## Ca3Y6Bi3As2O21 in No. 2
ML-r2SCAN results
K0: 117 GPa

## TlSF in No. 12
ML-r2SCAN+rVV10 results
K0: 29 GPa

## Pt15GaSi8 in I-4m2
ML-r2SCAN results
K0: 215 GPa

## BaZn2Ga2 in No. 63
ML-r2SCAN results
K0: 49 GPa